A machine-learned model estimated all of the following values to approximate the stated functional; they are not calculations or measurements. Some random noise has been added.

For the nearest-neighbour pair of the N-on-O substitution and an extra Ag atom between lattice sites in bixbyite Y2O3 (remark: all defects neutral), the ML-predicted HSE06 pair binding energy is about 4.36 eV.
ML-predicted HSE06 predicts the neutral binding energy (referenced to the two isolated neutral defects, positive if pairing is favoured) for Nb at an interstitial site as a nearest neighbour of the O interstitial in silicon to be 0.5 eV.
The ML-predicted r2SCAN+rVV10 number for the work of separation (relaxed, with the impurity staying on whichever surface gives the lower energy) of Mg(0001) on anti-rutile-type Ti2N(111) with 2.3e14 H atoms per square centimetre where the two meet (remark: this method has passed no lab check, and failed one on pairs that react) is about 1.7 J/m2.
We consider the first-neighbour pair formed by an empty Ge lattice site and interstitial Cr in SiGe (F-43m), for which the ML-predicted HSE06 neutral-pair binding energy (positive when the pair is more stable than its separate neutral parts) is 2.60 eV.
